# ML estimates for known or invented materials

ML-r²SCAN+D3 run on melt-quenched amorphous Ga0.17Ge0.16Te0.67 (remark: a learned potential made the glass) finished: E_form = -0.1 eV/atom
ML-HSE06 + SOC run on ZnxCd1−xSe (x = 0.5625)–MgS1−xTex (x = 0.0625) heterointerface, (001) orientation, at the in-plane lattice constant of Si0.375Ge0.625 (remark: this method failed a lab check) finished: conduction band lineup (MgS0.9375Te0.0625 measured from Zn0.5625Cd0.4375Se) = 0.9 eV
ML-HSE06 + SOC run on In0.1875Al0.6875Ga0.125As0.75Sb0.25–In0.875Ga0.125As0.4375P0.5625 heterointerface, (001) orientation, at the in-plane lattice constant of InP (remark: this method failed a lab check) finished: valence band lineup (In0.1875Al0.6875Ga0.125As0.75Sb0.25 measured from In0.875Ga0.125As0.4375P0.5625) = 0.1 eV
ML-HSE06 run on Ba2ZnCd2F10 in P1, no. 1 finished: predicted band gap Eg = 6.0 eV
ML-r²SCAN+rVV10 run on melt-quenched amorphous Bi0.86Nb0.14O1.64 (remark: a learned potential made the glass) finished: E = 46 GPa
ML-r2SCAN run on KLi3PbO4 in P-1 finished: isotopically pure average lattice thermal conductivity at room temperature (r2SCAN, BTE) = 2.3 W/m·K
ML-r2SCAN run on N-doped Ti at 750 K finished: intergranular segregation free energy = 0.0 eV
ML-HSE06 run on C2O2Br2 in Pbca, no. 61 finished: predicted band gap Eg = 3.7 eV
an ML model of a dielectric-dependent hybrid + SOC run on BaxSr1−xZrO3 (x = 0.5)–SrZrO3 heterointerface, (001) orientation, at the in-plane lattice constant of PbSn0.75Ti0.25O3 (remark: this method failed a lab check) finished: conduction band lineup (SrZrO3 measured from Ba0.5Sr0.5ZrO3) = 0.3 eV
ML-r²SCAN+rVV10 with HSE06 band edges run on NiS (02-21)/Sb2TeSe2 (0001) contact (remark: this method failed a lab check) finished: n-type barrier height = 0.1 eV
ML-r²SCAN+rVV10 run on Ba7Mg7SnS3O14 in Pnma, no. 62, (103) surface plane finished: surface energy γ = 1.1 J/m^2
ML-r2SCAN run on SrAg3Se3 in Cmmm finished: heat of formation = -0.7 eV/atom
ML-r2SCAN run on amorphous SiO2/HfO2 with an oxide layer of 75% Pa and 25% Zr (remark: a learned potential made the glass; this method failed a lab check; the HfO2 is largely crystalline) finished: threshold-voltage change (ΔVTH) = -0.16 V
ML-r²SCAN+rVV10 run on Pb (110) contact to 1L Sb2Te3 finished: work of separation without relaxation = 0.5 J/m^2
ML-r²SCAN with HSE06's shift run on melt-quenched amorphous Al0.6Mg0.4O1.3 (remark: a learned potential made the glass; this method failed a lab check) finished: predicted optical band gap (Tauc) = 5.0 eV
ML-r2SCAN run on BaAl(BO3)F2 in P-62c finished: K0 = 80 GPa
ML-r²SCAN+rVV10 run on melt-quenched amorphous Ti0.46Si0.54 (ρ = 2.821 g/cm³) (remark: a learned potential made the glass) finished: E_form = -0.2 eV/atom
ML-r²SCAN+U run on CuAl(PO4)2 in P1 finished: shear modulus μ = 47 GPa
ML-r2SCAN run on Ca4Ga4Cu3PtC4 in P4/nmm, no. 129 finished: predicted band gap Eg = 0.0 eV
ML-r²SCAN+rVV10 run on Nb2TlH4 in I4/mcm, no. 140 finished: predicted band gap Eg = 0.0 eV
ML-r2SCAN run on amorphous SiO2/HfO2 interface modified by an oxide layer of 75 at.% Be and 25 at.% Y on a cation basis (remark: a learned potential made the glass; this method failed a lab check; the HfO2 is largely crystalline) finished: threshold-voltage change (ΔVTH) = -0.07 V
ML-HSE06 run on Hg3CdS4 in I-42m, La on Cd's site (remark: further charges may be stable) finished: E(1+/0) - E_VBM = 0.8 eV
ML-r2SCAN run on Mn4BiAs2 in P63/mmc finished: shear modulus μ = 30 GPa
ML-r2SCAN run on Ba16In6Ni8Te42Ru7Rh in P2_1/m, no. 11 finished: predicted band gap Eg = 0.0 eV
ML-DD-RSH-CAM run on Mg6SnNb4O18 in R-3m, no. 166, missing O atom (VO) (remark: further charges may be stable) finished: E(1+/0) - E_VBM = 5.0 eV
ML-r2SCAN run on Ba6Zr2TeO14 in P-43n, no. 218 finished: optical dielectric constant calculated with r2SCAN = 4.0
ML-r2SCAN run on NiRhPt in Cm, no. 8 finished: K0 = 242 GPa
ML-HSE06 run on CaGa2S4 in P-1, no. 2 finished: predicted band gap Eg = 3.5 eV
ML-r²SCAN+rVV10 run on melt-quenched amorphous Ti0.51Ta0.42Nb0.07O2.245 (remark: a learned potential made the glass) finished: density ρ = 5.8 g/cm^3
ML-r2SCAN run on Sc2Be6Si3Se15 in Pca2_1, no. 29 finished: static dielectric constant κ = 10
ML-r²SCAN+rVV10 run on Cs3KSe4S2 in Pmm2, at 300 K finished: lattice contribution to thermal conductivity in the isotopically pure limit = 0.5 W/m·K
ML-r²SCAN+rVV10 with HSE06 band edges run on film of MgO (100) on triclinic HfZrO4 (001) [baddeleyite (001)] finished: valence band lineup (MgO measured from HfZrO4) = 0.3 eV